Calculated results with some random noise added

Calculations on Ta on Hf's site next to interstitial H in HfO2 [Pca21] with approximate HSE06 hybrid DFT yield a binding energy of the complex for (Ta_Hf–H_i)^2+ formed from Ta_Hf^1+ + H_i^1+ (energy cost of separating the pair) of -0.43 eV.